Machine-learning estimates, not calculations

* trigonal SiO$_2$ (silica) (space group P3$_2$21), migration of the Cu interstitial, α-quartz, q=+2: ML-DFT-HSE06 migration barrier 0.21 eV
* tetragonal strontium titanate, B–Si defect pair ($\mathrm{B_{Sr}}$–$\mathrm{Si_{Sr}}$): ML-DFT-HSE06 binding energy (positive if they attract) (B_Sr(+2) + Si_Sr(+2) → B_Sr–Si_Sr(+4)) 0.39 eV
* hexagonal gallium nitride, Br–Re defect pair ($\mathrm{Br_{N}}$–$\mathrm{Re_{Ga}}$): surrogate DFT-HSE06 binding energy (positive if they attract) (Br_N(+2) + Re_Ga(0) → Br_N–Re_Ga(+2)) 0.51 eV
* diamond (carbon), N–Si defect pair ($\mathrm{N_{C}}$–$\mathrm{Si_{C}}$): ML-DFT-HSE06 binding energy (positive if they attract) (N_C(-1) + Si_C(0) → N_C–Si_C(-1)) 1.3 eV
* theta-alumina, As–N defect pair ($\mathrm{As_{O}}$–$\mathrm{N_{O}}$): ML-estimated DFT-HSE06 (remark: shallow levels aren't counted) transition level above valence band (+1/0) 2.46 eV
* rutile tin dioxide (space group P4$_2$/mnm), Nb–Si defect pair ($\mathrm{Nb_{Sn}}$–$\mathrm{Si_{Sn}}$): surrogate DFT-HSE06 binding energy (positive if they attract) (Nb_Sn(+1) + Si_Sn(+1) → Nb_Sn–Si_Sn(+2)) -0.03 eV
* rutile GeO2 (space group P42/mnm), Ag on Ge's site next to Ni on Ge's site: ML-predicted DFT-HSE06 binding energy (positive if they attract) (Ag_Ge(0) + Ni_Ge(0) → Ag_Ge–Ni_Ge(0)) 0.87 eV
* α-germanium, P–C defect pair ($\mathrm{P_{Ge}}$–$\mathrm{C_{i}}$): surrogate DFT-HSE06 binding energy (positive if they attract) (P_Ge(+1) + C_i(-1) → P_Ge–C_i(0)) 0.88 eV
* HfZrO4 (space group Pc), I on O's site next to Sr on Hf's site, an ordered alloy: ML-predicted DFT-HSE06 (remark: shallow levels aren't counted) transition level above valence band (+4/+3) 0.39 eV
* β-silicon nitride (space group P6$_3$/m), C–Mg defect pair ($\mathrm{C_{N}}$–$\mathrm{Mg_{Si}}$): ML-estimated DFT-HSE06 (remark: shallow levels aren't counted) transition level above valence band (+2/+1) 0.76 eV
* 4H-SiC (space group P63mc), Mo on Si's site next to interstitial Mn: ML-DFT-HSE06 (remark: shallow levels aren't counted) transition level above valence band (+3/+2) 0.49 eV
* cubic GaSb (gallium antimonide) (space group F-43m), migration of the Hf interstitial, zinc-blende, q=+4: estimated DFT-HSE06 migration barrier 1.62 eV